According to ML-GW (G₀W₀@r2SCAN), LiGeO₅P (Pnma) has a predicted least direct gap of 7.26 eV.
At the ML-DFT-r2SCAN level, Ca₄Ba₃IClF₁₂ (P2₁) shows a predicted least direct gap of 5.33 eV.
According to ML-DFT-HSE06, EuRb₂F₅ (C2/m) has a predicted least direct gap of 5.11 eV.
At the ML-DFT-r2SCAN level, Ca₄SeO₃ (P4/mmm) shows a predicted least direct gap of 3.08 eV.
According to ML-DFT-HSE06, FeRbSbF₆ (C2) has a predicted least direct gap of 3.78 eV.
According to ML-DFT-r2SCAN, Be₃CaO₄ (Pmn2₁) has a predicted least direct gap of 5.86 eV.
According to ML-DFT-r2SCAN, ZrAl₂Ba₃O₈ (P3̄m1) has a predicted least direct gap of 4.40 eV.
According to ML-DFT-r2SCAN, Zn₂Li₂₀AsP₇Se₃₂ (Pmna) has a predicted least direct gap of 1.54 eV.
At the ML-r2SCAN+rVV10 level, SiPtS₃ (P2₁/c) shows a predicted least direct gap of 1.94 eV.
At the ML-r2SCAN+rVV10 level, PCl5 (P4/n) shows a predicted least direct gap of 2.47 eV.
According to ML-DFT-HSE06, Mn₂Sr₃Ge₄O₁₄ (C2) has a predicted least direct gap of 3.26 eV.
At the ML-DFT-HSE06 level, Lu₂OBr₄ (P1̄) shows a predicted least direct gap of 5.10 eV.
At the ML-DFT-HSE06 level, Zn₂MgBeP₈ (C2) shows a predicted least direct gap of 2.04 eV.
According to ML-DFT-HSE06, Fe₂YS₄ (P1̄) has a predicted least direct gap of 1.65 eV.
According to ML-DFT-r2SCAN, Sr₂CuP₂O₈ (C2/m) has a predicted least direct gap of 2.06 eV.
According to ML-DFT-HSE06, IZnF₅ (Immm) has a predicted least direct gap of 3.94 eV.
According to ML-r2SCAN+rVV10, NbNa₂FrSe₄ (I4̄2m) has a predicted least direct gap of 2.05 eV.
At the ML-DFT-HSE06 level, MoRhScO₆ (Pna2₁) shows a predicted least direct gap of 2.06 eV.
At the ML-DFT-r2SCAN level, HfBa₂P₂N₆ (R3̄m) shows a predicted least direct gap of 1.74 eV.
At the ML-DFT-HSE06 level, Ce₄N₂Te₃ (C2/c) shows a predicted least direct gap of 1.58 eV.
At the ML-r2SCAN+U+rVV10 level, CoZnBr₄ (C222₁) shows a predicted least direct gap of 3.16 eV.
According to ML-DFT-HSE06, Mn₂P₄S₁₃ (P1̄) has a predicted least direct gap of 1.44 eV.
At the ML-DFT-HSE06 level, LaSiBO₅ (P3₁) shows a predicted least direct gap of 7.30 eV.
According to ML-DFT-HSE06, HfMnSr₂O₆ (R3̄m) has a predicted least direct gap of 3.86 eV.